Properties predicted by machine learning for possibly hypothetical materials

ML-r2SCAN gives AgBi2Y6 (P-62m) a shear elastic modulus of 31.8 GPa.
ML-r2SCAN+rVV10 predicts that P3Rb2Se6Zr6 (P-31m) has a shear elastic modulus of 30.8 GPa.